Machine-learning estimates, not calculations

Calculations on LaCu2 (0001) [P6/mmm] with a Pd2Si (11-21) [P-62m] overlayer with surrogate r²SCAN+rVV10 yield a work of separation of 2.67 J/m².
Calculations on TeO3 (01-12) [R-3c] with a FePt (101) [P4/mmm] overlayer with surrogate r²SCAN+rVV10 (remark: this method failed a lab check: work of separation) yield a work of separation of 2.45 J/m².
With surrogate r²SCAN+rVV10, we obtain for NaScO2 (10-14) [R-3m] with a TmIn3 (110) [Pm-3m] overlayer (remark: this method failed a lab check: work of separation) a work of separation of 0.93 J/m².
Calculations on Na (110) on B-terminated MgB2 (10−14) with surrogate r²SCAN+rVV10 (remark: this method has passed no lab check, and failed one on pairs that react) yield a work of separation of 1.11 J/m².
With surrogate r²SCAN+rVV10, we obtain for NdSe (100) [Fm-3m] with a Nb4AlC3 (0001) [P6_3/mmc] overlayer a work of separation of 1.98 J/m².
Calculations on Fdd2 Ag2O3(010) on R-3m Ba3Nb2O8(0001) with surrogate r²SCAN+rVV10 yield a work of separation of 1.23 J/m².
Calculations on P63/mmc Ta4AlC3(0001) on I4/mmm BaO2(001) with surrogate r²SCAN+rVV10 (remark: this method failed a lab check: work of separation) yield a work of separation of 5.35 J/m².
With surrogate r²SCAN+rVV10, we obtain for NaN3 (11-20) [R-3m] with a FePd (101) [P4/mmm] overlayer (remark: this method failed a lab check: work of separation) a work of separation of 0.64 J/m².
Calculations on Ta2C (10-10) [P-3m1] with a Sn (110) [I4_1/amd] overlayer with surrogate r²SCAN+rVV10 yield a work of separation of 3.26 J/m².
Calculations on BiVO4 (010) [C2/c] with a Nb5N6 (10-10) [P6_3/mcm] overlayer with surrogate r²SCAN+rVV10 (remark: this method failed a lab check: work of separation) yield a work of separation of 2.84 J/m².
Calculations on YTaO4 (001) [P2/c] with a BaCu2O2 (100) [I4_1/amd] overlayer with surrogate r²SCAN+rVV10 yield a work of separation of 1.14 J/m².
Calculations on La(001) on C(001) (diamond structure) with surrogate r²SCAN+rVV10 (remark: this method failed its lab check) yield a work of separation of 3 J/m².
With surrogate r²SCAN+rVV10, we obtain for Co (0001) on B-terminated AlB2 (0001) (remark: this method has passed no lab check, and failed one on pairs that react) a work of separation of 4.15 J/m².
Calculations on Ca2SnO4 (101) [Pbam] with a Ge (110) [Fd-3m] overlayer with surrogate r²SCAN+rVV10 yield a work of separation of 1.02 J/m².
Calculations on P42/mnm MoO2(101) on Cmcm NiB(010) with surrogate r²SCAN+rVV10 yield a work of separation of 1.79 J/m².
With surrogate r²SCAN+rVV10, we obtain for Ag2SO4 (111) [Fddd] with a PdSi (101) [Pnma] overlayer (remark: this method failed a lab check: work of separation) a work of separation of 1.25 J/m².
Calculations on Fd-3m Bi2Ru2O7(111) on Pmn21 Cu3AsS4(010) with surrogate r²SCAN+rVV10 (remark: this method failed a lab check: work of separation) yield a work of separation of 1.1 J/m².
Calculations on Pd (111) [Fm-3m] with a HfRu (100) [Pm-3m] overlayer with surrogate r²SCAN+rVV10 yield a work of separation of 5.54 J/m².
With surrogate r²SCAN+rVV10, we obtain for Pnnm InS(100) on C2/m Sb2AsS2(20-1) a work of separation of 0.25 J/m².
With surrogate r²SCAN+rVV10, we obtain for AlTaO4 (010) [Pbcn] with a CdSe (10-10) [P6_3mc] overlayer a work of separation of 0.58 J/m².
Calculations on ThNi2 (0001) [P6/mmm] with a Zr2Se (100) [Pnnm] overlayer with surrogate r²SCAN+rVV10 yield a work of separation of 3.05 J/m².
Calculations on Pd (001) on BiOCl (001) with surrogate r²SCAN+rVV10 (remark: this method failed a lab check: a work of adhesion's change between two substrates) yield a work of separation of 0.69 J/m².
With surrogate r²SCAN+rVV10, we obtain for P63/mmc WS2(0001) on R-3m KSmS2(0001) a work of separation of 0.23 J/m².
With surrogate r²SCAN+rVV10, we obtain for P6/mmm TiB2(10-11) on P42/mnm GeO2(110) (remark: this method failed a lab check: work of separation) a work of separation of 1.7 J/m².
With surrogate r²SCAN+rVV10, we obtain for CuAlO2 (01-12) [R-3m] with a BaNb7O9 (001) [P4/mmm] overlayer (remark: this method failed a lab check: work of separation) a work of separation of 1.24 J/m².
With surrogate r²SCAN+rVV10, we obtain for P-43m Cu3NbSe4(110) on Pna21 CdP2(100) a work of separation of 0.76 J/m².
Calculations on P4/nmm SrTiN2(001) on I4/mmm K2UO4(001) with surrogate r²SCAN+rVV10 yield a work of separation of 0.55 J/m².
Calculations on P4/mmm MnGa(001) on P42/mnm GeO2(100) with surrogate r²SCAN+rVV10 (remark: this method failed a lab check: work of separation) yield a work of separation of 2.87 J/m².
With surrogate r²SCAN+rVV10, we obtain for Ni (111) on GaPO4 (01−12) (remark: this method failed a lab check: a work of adhesion's change between two substrates) a work of separation of 1.16 J/m².
Calculations on P63mc ZnS(0001)A [4H polytype] on R-3m NaErS2(0001) with surrogate r²SCAN+rVV10 yield a work of separation of 0.45 J/m².
With surrogate r²SCAN+rVV10, we obtain for CuZn(110) on KBr(110) (rock salt structure) (remark: this method failed a lab check: a work of adhesion's change between two substrates) a work of separation of 0.37 J/m².
Calculations on Fe3Al2Si4 (010) [Cmcm] with a Hf2Te (100) [C2/m] overlayer with surrogate r²SCAN+rVV10 yield a work of separation of 2.55 J/m².